Estimates from a network trained on simulations for possibly hypothetical materials.

junction between Ba0.5Ca0.5Hf0.25Ti0.75O3 and LaLu0.5Sc0.5O3 on a (001) KTaO3 substrate; an ML model of a dielectric-dependent hybrid + SOC (remark: this method failed a lab check); hole barrier from the first layer into the second -0.41 eV
La0.5Y0.5Al0.5Ga0.5O3/Sr0.5Pb0.5HfO3 on SrTiO3(001); an ML model of a dielectric-dependent hybrid + SOC (remark: this method failed a lab check); hole barrier from the first layer into the second -1.02 eV
junction between SrGeO3 and CaTiO3 on a (001) KNbO3 substrate; an ML model of a dielectric-dependent hybrid + SOC (remark: this method failed a lab check); hole barrier from the first layer into the second 0.05 eV
β-Ga2O3/β-Al1.25Ga0.75O3 on β-In0.25Ga1.75O3(001); an ML model of a dielectric-dependent hybrid + SOC (remark: this method failed a lab check); hole barrier from the first layer into the second 0.20 eV